Calculated results with some random noise added

According to approximate r2SCAN, H_i in the -1 charge state in LaAlO3 (rhombohedral) has an energy barrier for diffusion (excluding formation) (within the (0 0 1) plane) of 1.02 eV.
At the approximate HSE06 level, S migration by the vacancy mechanism in C (Fd-3m) (diamond-cubic, on C's site, paired with a vacancy of C, charge 0) (remark: The program warned of excitonic_instability at the lowest form or on the highest hop, so an electronic state may not be the lowest) shows an activation energy for migration (in all three dimensions) of 8.26 eV.
At the approximate HSE06 level, a nearest-neighbor pair of a missing gallium atom and the arsenic vacancy in zinc-blende GaAs (remark: v_As can rearrange into a lower defect; v_Ga can rearrange into a lower defect) shows a pair binding energy at total charge 0 of 2.47 eV.
At the approximate r2SCAN level, Pt on interstitial sites, q = +2 in rutile TiO2 shows a kinetic barrier to long-range diffusion (along [0 0 1]) of 0.89 eV.
According to approximate HSE06, a Mn_Al substitution in wurtzite AlN (P63mc) has a transition level above valence band (+1/0) of 1.33 eV.
According to approximate HSE06, Li on Ga's site next to Sn on Ga's site in wurtzite GaN has a transition level above valence band (0/-1) of 0.67 eV.
According to approximate HSE06, Mo on W's site next to interstitial H in 2H-WS2 (P63/mmc) has a binding energy (positive if they attract) (between neutral defects) of -0.24 eV.
At the approximate HSE06 level, a complex of a vacancy on the O sublattice and substitutional F on the O site at nearest-neighbour separation in hexagonal La2O3 shows a binding energy (attraction positive) for F_O(+1) + v_O(0) → F_O–v_O(+1) of 0.21 eV.
According to approximate HSE06, a Se vacancy beside a Cl_Se substitution in zinc-blende ZnSe (remark: the host may rearrange around Cl_Se–v_Se(0)) has a binding energy, neutral complex from neutral partners of 0.66 eV.
At the approximate HSE06 level, P on Si's site next to interstitial Si in diamond cubic Si (Fd-3m) (remark: P_Si–Si_i(-1) has rearranged away from the named sites) shows a fixed-charge binding energy (q = -1) of 1.85 eV.
At the approximate HSE06 level, a carbon atom occupying a nitrogen site in h-BN shows a E(+1/0) − E_VBM of -0.37 eV.
According to approximate HSE06, a nearest-neighbor pair of a Mg_Si substitution and a F atom occupying a C site in 4H-SiC has a complex binding energy for total charge -1 of 2.49 eV.
According to approximate HSE06, a vacancy on the Si sublattice adjacent to Zr occupying one Si site in alpha-quartz SiO2 (P3221) (remark: Zr_Si–v_Si can rearrange into a lower defect) has a binding energy (positive if they attract) (Zr_Si(0) + v_Si(-1) → Zr_Si–v_Si(-1)) of 4.41 eV.
According to approximate HSE06, substitutional C on the Ge site adjacent to a vacancy on the Ge sublattice in diamond-cubic Ge (Fd-3m) has a binding energy (positive if they attract) (C_Ge(0) + v_Ge(-3) → C_Ge–v_Ge(-3)) of -0.07 eV.
According to approximate HSE06, Ti on Hf's site next to Y on Hf's site in monoclinic HfO2 has a fixed-charge binding energy for Ti_Hf(0) + Y_Hf(-1) → Ti_Hf–Y_Hf(-1) of 0.41 eV.
At the approximate HSE06 level, the La_Hf-N_O pair in HfSiO4 (I41/amd) (remark: the host may rearrange around La_Hf–N_O(+3)) shows a defect-pair binding energy for La_Hf(-1) + N_O(+4) → La_Hf–N_O(+3) of 1.68 eV.
At the approximate HSE06 level, F on O's site next to Y on Zr's site in zircon (ZrSiO4) (remark: the host may rearrange around F_O–Y_Zr(-2); the host may rearrange around F_O(-1)) shows a binding energy (attraction positive) for F_O(-1) + Y_Zr(-1) → F_O–Y_Zr(-2) of -0.25 eV.
At the approximate HSE06 level, the N_O substitutional defect and Mg substituting for Zr side by side in monoclinic ZrO2 (remark: the host may rearrange around N_O(+3)) shows an association energy for Mg_Zr(0) + N_O(+3) → Mg_Zr–N_O(+3) of 3.15 eV.
At the approximate HSE06 level, Ga on Cd's site next to a vacancy of Te in zinc-blende CdTe shows a +1/-1 ionization level above the VBM of 1.61 eV.
At the approximate HSE06 level, a complex of a single La atom replacing Al and Y on the Al sublattice at nearest-neighbour separation in alpha-Al2O3 shows a binding energy (attraction positive) for La_Al(0) + Y_Al(0) → La_Al–Y_Al(0) of 0.3 eV.
At the approximate HSE06 level, the C_S-V_S pair in molybdenite (MoS2) (P63/mmc) shows a ε(-1/-2) − E_V of 1.1 eV.
According to approximate r2SCAN, the Ag_Nb-V_Nb pair in bcc Nb has a migration barrier (in all three dimensions) of 0.31 eV.
According to approximate HSE06, the Ca vacancy immediately neighbouring a vacant Ca site in fluorite CaF2 (remark: the host may rearrange around v_Ca–v_Ca(0); the host may rearrange around v_Ca–v_Ca(-1)) has a 0/-1 level relative to the VBM of 1.44 eV.
At the approximate HSE06 level, Ta on Hf's site next to interstitial H in HfZrO4 (Pc) (an ordered alloy) shows a binding energy (attraction positive) for Ta_Hf(0) + H_i(-1) → Ta_Hf–H_i(-1) of 0.07 eV.
According to approximate HSE06, N on O's site next to interstitial H in orthorhombic Si2N2O has a E_B (neutral) of 5.16 eV.
According to approximate r2SCAN, B_Si–V_Si pair in fluorite-type CoSi2 has a long-range migration barrier (in all three dimensions) of 1.34 eV.
According to approximate HSE06, the Mg_Ga substitutional defect in the first coordination shell of Sn at a site normally held by Ga in β-Ga2O3 has an energy lowering upon pairing, Mg_Ga(-1) + Sn_Ga(+1) → Mg_Ga–Sn_Ga(0) of 0.04 eV.
At the approximate HSE06 level, a complex of Si substituting for Zn and a missing O atom in wurtzite ZnO shows an energy lowering upon pairing, Si_Zn(+2) + v_O(0) → Si_Zn–v_O(+2) of -1.2 eV.
At the approximate r2SCAN level, Te on As moving with a neighbouring V_As with charge +2 in AlAs (zinc-blende) (remark: The guest and the vacancy have formal charges of one sign, so they may repel, and be kept together only by the definition) shows a migration barrier (in all three dimensions) of 2.95 eV.
According to approximate r2SCAN, Co_i carrying total charge +2 in SrTiO3 (I4/mcm) (tetragonal, unpaired electrons: 1) (remark: The search reached its limit of time before it had tried every likely hop, so a lower path is likelier than usual; If the spin changes on the way, to 3 unpaired electrons, the barrier in r2SCAN could be as low as 1.56 eV; If the spin changes on the way, to 3 unpaired electrons, the barrier in HSE06 could be as low as 1.48 eV) has an energy barrier for diffusion (excluding formation) (in all three dimensions) of 1.1 eV.
According to approximate HSE06, Zn in interstitial configuration with charge +2 in Sc2O3 (bixbyite) has a diffusion barrier (in all three dimensions) of 0.69 eV.
At the approximate r2SCAN level, interstitial Cl carrying total charge +1 in MgO (Fm-3m) (rock-salt) shows an energy barrier for diffusion (excluding formation) (in all three dimensions) of 2.02 eV.